This document contains no calculations or measurements, only machine-learned estimates of what each named method would give. Some random noise has been added.

With the surrogate r2SCAN functional, the segregation energy per dopant atom for an extra B atom between lattice sites at the interface between TiNi$_2$Ga (relaxed from COD 1522461) and SiGe(100) (remark: an idealized interface) works out to -3.58 eV.
According to surrogate HSE06, the binding energy E_b (positive if bound) for neutral defects for Clᵢ-Taᵢ in diamond-cubic germanium equals about 0.47 eV.
In surrogate HSE06, the binding energy Eb (energy cost of separating the pair) for neutral defects associated with a Mo interstitial defect next to Bi substituting for O in fluorite CeO2 is 1.5 eV.
Evaluating the relaxed interfacial work of separation for the Sn(100)/PtSi(210) interface after the addition of H at 1.17 monolayer coverage (remark: not checked against measurements) with surrogate r2SCAN gives 0.34 J/m^2.
This section concerns Cu(i)–Cr(i) in ZnSe (zinc monoselenide), whose pairing energy (neutral defects, isolated defects minus complex) in surrogate HSE06 is 0.9 eV.
We consider the Hf interstitial at the plane of contact between ZrSi and Si(110) (remark: an idealized interface), for which the surrogate r2SCAN segregation energy per atom (most stable interface position minus a position inside the semiconductor) is -2.18 eV.
Surrogate HSE06 incremental interstitial binding energy for a complex of one vacancy and four C on adjoining lattice sites in diamond-cubic germanium after capturing the Au_i defect (remark: all defects neutral): about 4.2 eV.
[surrogate HSE06] The pairing energy for neutral pair from neutral constituents (positive = bound) for a Ti interstitial defect paired with a Hf interstitial defect in A-La2O3 is 0.28 eV.
When the Sn3V cluster in diamond-cubic Ge with the Hf_i defect attached is treated with surrogate HSE06, the sequential binding energy (energy with which the preformed neutral cluster holds one further neutral interstitial) is about 1.9 eV.
The value we adopt for the surrogate r2SCAN interface segregation energy (referenced to the dopant inside the semiconductor, negative if the best interface site attracts it) of an interface between Nb$_3$Ge and Si(111) containing a substitutional Bi atom (remark: an idealized interface) is about -1.4 eV.
